compound	space group	case	method	remark	result
GaAs$_{1-x}$P$_{x}$ (x = 0.5)/Al$_{0.8125}$Ga$_{0.1875}$As$_{0.1875}$P$_{0.8125}$ heterojunction (substrate: GaAs(001))	-	-	ML-HSE06 with spin–orbit coupling	this method failed a lab check	VBO (GaAs$_{0.5}$P$_{0.5}$ relative to Al$_{0.8125}$Ga$_{0.1875}$As$_{0.1875}$P$_{0.8125}$) 0.57 eV
monoclinic Be$_{3}$HgO$_{4}$	Cc, No. 9	-	ML-r2SCANh	-	static dielectric constant 11.6
triclinic MnBe$_{4}$Ag$_{7}$Si$_{4}$S$_{16}$	P1, No. 1	-	ML-r2SCANh	-	estimated electronic band gap 0.35 eV
Tl (0001) (P6$_{3}$/mmc) contact to P (010) (Cmce)	-	-	ML-r2SCAN+rVV10 with HSE06 band edges	this method failed a lab check	Φ$_{Bn}$ 0.17 eV
orthorhombic Li$_{8}$Ta$_{2}$As$_{2}$Rh$_{2}$O$_{17}$	Pmn2$_{1}$, No. 31	-	ML-r²SCAN	without LO-TO splitting	highest optical phonon frequency at Γ 849 1/cm
Cr (110) on a Li$_{2}$SiO$_{3}$ (100) (lithium metasilicate type) substrate	-	-	ML-r2SCAN+rVV10	this method failed a lab check	interfacial cleavage energy 0.67 J/m2
RuZnSn	I4/mmm	-	ML-r²SCAN	-	ΔE$_{f}$ -0.10 eV per atom
Zn$_{x}$Cd$_{1-x}$Se (x = 0.0625)/Zn$_{x}$Cd$_{1-x}$Se (x = 0.5) heterojunction (substrate: In$_{0.875}$Al$_{0.125}$As(001))	-	-	ML-HSE06 with spin–orbit coupling	this method failed a lab check	CBO (Zn$_{0.5}$Cd$_{0.5}$Se relative to Zn$_{0.0625}$Cd$_{0.9375}$Se) 0.26 eV
In$_{x}$Ga$_{1-x}$As (x = 0.3125)/ZnSe$_{1-x}$Te$_{x}$ (x = 0.375) heterojunction (substrate: In$_{0.25}$Al$_{0.75}$As(001))	-	-	ML-HSE06 with spin–orbit coupling	this method failed a lab check	VBO (In$_{0.3125}$Ga$_{0.6875}$As relative to ZnSe$_{0.625}$Te$_{0.375}$) 0.39 eV
trigonal Al$_{4}$ZrC$_{4}$	P$\bar{3}$m1, No. 164	-	ML-r²SCAN	-	ΔE$_{f}$ -0.39 eV per atom
β-Al$_{0.75}$In$_{0.5}$Ga$_{0.75}$O$_{3}$/β-(Al$_{x}$Ga$_{1-x}$)$_{2}$O$_{3}$ (x = 0.375) heterojunction (substrate: β-In$_{0.25}$Ga$_{1.75}$O$_{3}$(010))	-	-	an ML model of a dielectric-dependent hybrid with spin–orbit coupling	this method failed a lab check	VBO (β-Al$_{0.75}$In$_{0.5}$Ga$_{0.75}$O$_{3}$ relative to β-Al$_{0.75}$Ga$_{1.25}$O$_{3}$) -0.02 eV
orthorhombic FeSc$_{2}$Ge$_{6}$	Amm2, No. 38	(001) surface plane	ML-RPBE	-	oxygen adsorption energy calculated with the RPBE functional -0.50 eV
Ir (111) (Fm$\bar{3}$m) grown on CoSn (0001) (P6/mmm)	-	-	ML-r2SCAN+rVV10	this method failed a lab check	work of separation (WoS) 4.82 J/m2
Ir3Mg on amorphous ZrO2 with 2 O/nm² between them	-	-	ML-r²SCAN	a learned potential made the glass; this method failed a lab check	effective work function 4.42 eV
1L-GeS supported on Cu$_{3}$Au (111)	-	-	ML-r2SCAN+rVV10	-	unrelaxed work of separation W$_{sep}$ 1.00 J/m2
LaRhAl4	Cmcm	-	ML-r²SCAN	-	ω$_{p}$ 4.26 eV
tetragonal Co$_{2}$Mn$_{2}$Ti$_{2}$GeSi	P$\bar{4}$m2, No. 115	Bi substitutional on Ge, growth conditions most conducive to defect formation	ML-r2SCAN with HSE06 band edges	further charges may be stable	formation energy with the Fermi level at midgap 2.54 eV
monoclinic WMgO$_{4}$	P2/c, No. 13	Mg vacancy diffusion, ion charge: 2, path: the easiest	ML-r2SCAN on a learned potential's paths	-	migration energy 1.67 eV
monoclinic In$_{4}$CuSe$_{2}$	C2/m, No. 12	-	ML-r2SCAN+rVV10	-	ΔE$_{f}$ -0.32 eV per atom
tetragonal Al$_{2}$ZnSc$_{3}$	P4/mmm, No. 123	-	ML-r²SCAN	-	modulus of rigidity 50 GPa
trigonal In$_{2}$Sb	P$\bar{3}$m1, No. 164	(10$\bar{1}$2) surface plane	ML-r2SCAN+rVV10	-	surface energy per unit area 0.47 J/m2
orthorhombic SrH$_{2}$O	Pnma, No. 62	-	ML-DD-r2SCANH with spin-orbit coupling	-	estimated electronic band gap 6.95 eV
bilayer ScCl2	-	-	ML-r2SCAN+rVV10	this method failed a lab check	reversible work of separation per unit interface area 0.191 J/m2
1L-MoSSe (Se side down) supported on Au (110)	-	-	ML-r2SCAN+rVV10 with HSE06 band edges	this method failed a lab check	Φ$_{Bn}$ 0.74 eV